# Neural-network predictions (not calculations)

According to ML-r2SCAN, quasi-harmonic to first order, tetragonal Sc$_2$GeS (space group I4$_1$/amd) has a mean linear thermal expansion at 300 K by r2SCAN of 11.1 10⁻⁶/K. At the ML-r2SCAN, quasi-harmonic to first order level, cubic Mg$_2$GeO$_4$ (space group Fd$\bar{3}$m) shows a mean linear thermal expansion at 300 K by r2SCAN of 6.7 10⁻⁶/K. At the ML-r2SCAN, quasi-harmonic to first order level, rhombohedral YRh(ScO$_3$)$_2$ (space group R$\bar{3}$) shows a mean linear thermal expansion at 300 K by r2SCAN of 5.3 10⁻⁶/K. At the ML-r2SCAN meta-GGA level, monoclinic Zr$_9$Nb$_2$GaC$_6$ (space group Pm) shows a mean linear thermal expansion at 300 K of 6.0 ppm/K. According to ML-r2SCAN meta-GGA, monoclinic Al$_2$Ge$_2$O$_7$ (space group C2/c) has a mean linear thermal expansion at 300 K of 2.4 ppm/K. According to ML-r2SCAN+rVV10, SnS (space group Fm-3m) has a mean linear thermal expansion at 300 K of 23.8 ppm/K. According to ML-r2SCAN, quasi-harmonic to first order, triclinic ordered Ga$_{0.75}$Al$_{1.25}$O$_3$ (space group P$\bar{1}$) has a mean linear thermal expansion at 300 K by r2SCAN of 4.6 10⁻⁶/K. According to ML-r2SCAN, quasi-harmonic to first order, monoclinic GaB$_2$V$_3$S$_{12}$ (space group C2) has a mean linear thermal expansion at 300 K by r2SCAN of 13.8 10⁻⁶/K. At the ML-r2SCAN, quasi-harmonic to first order level, orthorhombic Y$_4$Cr$_3$Co$_5$Si$_{12}$ (space group Pmma) shows a mean linear thermal expansion at 300 K by r2SCAN of 9.4 10⁻⁶/K. According to ML-r2SCAN meta-GGA, monoclinic TiPt$_3$Sb$_5$ (space group P2$_1$) has a mean linear thermal expansion at 300 K of 9.0 ppm/K. At the ML-r2SCAN, quasi-harmonic to first order level, WC2 (space group I4/mmm) shows a mean linear thermal expansion at 300 K by r2SCAN of 4.7 10⁻⁶/K. At the ML-r2SCAN, quasi-harmonic to first order level, hexagonal MnIr$_3$ (space group P6$_3$/mmc) shows a mean linear thermal expansion at 300 K by r2SCAN of 8.2 10⁻⁶/K. According to ML-r2SCAN+rVV10, NaIn2Bi (space group Pmma) has a mean linear thermal expansion at 300 K of 25.5 ppm/K. At the ML-r2SCAN meta-GGA level, tetragonal SrO$_2$ (space group I4/mmm) shows a mean linear thermal expansion at 300 K of 21.5 ppm/K. According to ML-r2SCAN, quasi-harmonic to first order, tetragonal ScSbO$_4$ (space group I$\bar{4}$m2) has a mean linear thermal expansion at 300 K by r2SCAN of 2.5 10⁻⁶/K. At the ML-r2SCAN, quasi-harmonic to first order level, triclinic ordered Mg$_{0.8}$Cd$_{0.2}$O (space group P1) shows a mean linear thermal expansion at 300 K by r2SCAN of 9.5 10⁻⁶/K. At the ML-r2SCAN, quasi-harmonic to first order level, cubic CaYAlO$_4$ (space group P23) shows a mean linear thermal expansion at 300 K by r2SCAN of 8.0 10⁻⁶/K. According to ML-r2SCAN, quasi-harmonic to first order, Bi2Al4O9 (space group Pbam) has a mean linear thermal expansion at 300 K by r2SCAN of 4.6 10⁻⁶/K. According to ML-r2SCAN, quasi-harmonic to first order, triclinic Hf$_3$TaMn$_8$ (space group P1) has a mean linear thermal expansion at 300 K by r2SCAN of 10.2 10⁻⁶/K. According to ML-r2SCAN, quasi-harmonic to first order, orthorhombic CaV$_6$Fe$_8$C$_{11}$ (space group Fddd) has a mean linear thermal expansion at 300 K by r2SCAN of 6.7 10⁻⁶/K. According to ML-r2SCAN, quasi-harmonic to first order, cubic GdHfTe (space group F$\bar{4}$3m) has a mean linear thermal expansion at 300 K by r2SCAN of 10.2 10⁻⁶/K. According to ML-r2SCAN, quasi-harmonic to first order, rhombohedral Sr$_3$W$_2$O$_9$ (space group R$\bar{3}$c) has a mean linear thermal expansion at 300 K by r2SCAN of 18.5 10⁻⁶/K. At the ML-r2SCAN meta-GGA level, LaHf2 (space group Cmcm) shows a mean linear thermal expansion at 300 K of 8.5 ppm/K. At the ML-r2SCAN, quasi-harmonic to first order level, HfZrZnO5 (space group P21/c) shows a mean linear thermal expansion at 300 K by r2SCAN of 4.3 10⁻⁶/K.